In the case of ZnAlGaS₄ (I4̄, no. 82), the room-temperature ML-estimated band gap is 4.0 electron volts.